## Sr(111) on a ReB₂(112̄0) substrate
ML-r²SCAN+rVV10 results
remark: this method failed a lab check
contact angle (CA): 0 °